Surrogate-model predictions

Calculations on Y on the Si site paired with a Si vacancy with charge -2 in SiC (3C) with estimated r2SCAN yield a hopping barrier for long-range diffusion of 3.94 eV.
With ML-estimated HSE06, we obtain for Be on Ge's site next to Si on Ge's site in rutile GeO2 (remark: shallow levels aren't counted) a transition level above valence band (-1/-2) of 1.43 eV.
With estimated HSE06, we obtain for Lu at a site normally held by Zr in the first coordination shell of Y at a site normally held by Zr in HfZrO4 (space group Pc) (an ordered alloy) a binding energy (positive if they attract) (Lu_Zr(+1) + Y_Zr(0) → Lu_Zr–Y_Zr(+1)) of 0.82 eV.
Calculations on one As atom in an interstitial position next to the K_i defect in zinc-blende AlAs (space group F-43m) with estimated HSE06 (remark: shallow levels aren't counted) yield a transition level above valence band (+1/0) of 0.67 eV.
Calculations on the Ge_In substitutional defect and the Sn-on-In substitution on neighbouring sites in zinc-blende InP with ML-HSE06 yield a binding energy for all-neutral constituents of -0.3 eV.
With ML-predicted r2SCAN, we obtain for Cr migration by the interstitial mechanism in WS2 (space group P63/mmc) (bulk 2H, charge 0) a migration enthalpy of 1.05 eV.
With ML-estimated HSE06, we obtain for Li on the C sublattice in the first coordination shell of a single C interstitial in diamond a binding energy of the pair in charge state -1 of 5.6 eV.
With surrogate HSE06, we obtain for Mo on Zr's site next to Nb on Zr's site in monoclinic ZrO2 (remark: shallow levels aren't counted) a E(0/-1) − E_VBM of 4.39 eV.
With estimated HSE06, we obtain for a complex of Ta occupying one Al site and substitutional Fe on the Al site at nearest-neighbour separation in α-Al2O3 an energy lowering upon pairing, Fe_Al(-2) + Ta_Al(-2) → Fe_Al–Ta_Al(-4) of 0.2 eV.
Calculations on the Cr_i defect as a nearest neighbour of Nb occupying one Ti site in rutile TiO2 with estimated HSE06 yield a binding energy, neutral complex from neutral partners of 0.21 eV.
With surrogate HSE06, we obtain for a nearest-neighbor pair of interstitial manganese and yttrium substituting for indium in In0.5Ga0.5As, with In and Ga in alternate (001) planes (the real alloy is mostly random) a binding energy of the 0 complex of 0.19 eV.
With ML-estimated HSE06, we obtain for substitutional Be on the Si site as a nearest neighbour of the C-on-Si substitution in α-quartz SiO2 an energy gain upon Be_Si(-2) + C_Si(0) → Be_Si–C_Si(-2) of 0.34 eV.
With ML-estimated HSE06, we obtain for Ti on Zn's site next to interstitial Na in zinc-blende ZnS an energy released by the reaction Ti_Zn(+1) + Na_i(+1) → Ti_Zn–Na_i(+2) of -0.33 eV.
With surrogate HSE06, we obtain for the 1NN complex of the Mg-on-Mo substitution with the Sc_Mo substitutional defect in bulk 2H-MoS2 (remark: shallow levels aren't counted) a thermodynamic charge transition level (-2/-3) from the valence band of 1.36 eV.
Calculations on vanadium at an interstitial site paired with Na at an interstitial site in silicon-I with ML-HSE06 (remark: shallow levels aren't counted) yield a (0/+1) thermodynamic transition level above the valence band edge of 0.92 eV.
With ML-HSE06, we obtain for As at a site normally held by N adjacent to Sn occupying one Al site in wurtzite AlN (space group P63mc) (remark: shallow levels aren't counted) a position of the +4/+3 level above the VBM of 0.04 eV.